Output of a DFT surrogate for possibly hypothetical materials (not calculations).

CrAgTl2S4 (100) surface (space group P21/c, no. 14) / ML-RPBE / adsorption energy of CH3 by RPBE 1.13 eV
InCuZnAl (space group F-43m), (110) surface / ML-r2SCAN / adsorption energy of F by r2SCAN -1.25 eV
CoRe3 (0001) surface (space group P63/mmc, no. 194) / an ML model of the study of adsorption in HSE06 (starting from r2SCAN+rVV10's structures) / adsorption energy of O by HSE06 -1.17 eV
FNiTe2 (010) surface (space group Pmna, no. 53) / an ML model of the study of adsorption in HSE06+D4 (starting from r2SCAN's structures) / adsorption energy of CO by HSE06+D4 -0.33 eV
AlTiAu2 (110) surface (space group Fm-3m, no. 225) / ML-RPBE / adsorption energy of H by RPBE -0.16 eV
Cr4Ti18U4Te13 (001) surface (space group C2/m, no. 12) / an ML model of the study of adsorption in HSE06+D4 (starting from r2SCAN's structures) / adsorption energy of OH by HSE06+D4 -2.01 eV
Mo5Na2N8 (10-1) surface (space group P2/m, no. 10) / an ML model of the study of adsorption in HSE06+D4 (starting from r2SCAN's structures) / adsorption energy of H by HSE06+D4 -1.02 eV
silver bismuth sulphide (AgBiS2) (space group Pnma, no. 62), (001) surface / an ML model of the study of adsorption in HSE06+D4 (starting from r2SCAN's structures) / adsorption energy of O by HSE06+D4 2.04 eV
Sr3Ba3Al2 (space group Cmcm), (023) surface / ML-RPBE / adsorption energy of H by RPBE -0.61 eV
Si5Te6 (01-18) surface (space group R-3m, no. 166) / an ML model of the study of adsorption in HSE06 (starting from r2SCAN's structures) / adsorption energy of H by HSE06 -0.28 eV
NiSi2O5 (001) surface (space group Pbam, no. 55) / ML-RPBE / adsorption energy of H by RPBE 0.04 eV
iron mononitride (FeN) (space group F-43m, no. 216), (311) surface / ML-RPBE / adsorption energy of OH by RPBE -0.30 eV
In2Nb2S (0001) surface (space group P63/mmc, no. 194) / an ML model of the study of adsorption in HSE06 (starting from r2SCAN's structures) / adsorption energy of O by HSE06 0.03 eV
MoZr3 (210) surface (space group Pm-3m, no. 221) / ML-RPBE / adsorption energy of H by RPBE -0.86 eV
Tb4Cu3Ni12Te2Mo (001) surface (space group P4/nmm, no. 129) / ML-RPBE / adsorption energy of S by RPBE -0.60 eV
Ho7Co6Sn23 (space group P-3m1), (21-30) surface / ML-RPBE / adsorption energy of CO by RPBE -1.78 eV
Mn2WTi3P4 (122) surface (space group Amm2, no. 38) / ML-r2SCAN / adsorption energy of S by r2SCAN -2.71 eV
NbNiAl (space group I4mm), (110) surface / an ML model of the study of adsorption in HSE06 (starting from r2SCAN's structures) / adsorption energy of H by HSE06 -0.85 eV
Al4Ir5Mo (100) surface (space group P4/mmm, no. 123) / ML-RPBE / adsorption energy of C by RPBE 1.63 eV
Co9ThSi2 (110) surface (space group I41/amd, no. 141) / ML-r2SCAN / adsorption energy of F by r2SCAN -2.01 eV
Pt3Nb (010) surface (space group P21/m, no. 11) / ML-RPBE / adsorption energy of O by RPBE -0.35 eV
AuHf2Sb3 (001) surface (space group P-4m2, no. 115) / ML-RPBE / adsorption energy of H by RPBE 0.04 eV
Al2C (0001) surface (space group P-3m1, no. 164) / ML-RPBE / adsorption energy of OH by RPBE -1.43 eV
Al2BeSiAs4 (010) surface (space group Pc, no. 7) / an ML model of the study of adsorption in HSE06+D4 (starting from r2SCAN's structures) / adsorption energy of H by HSE06+D4 0.40 eV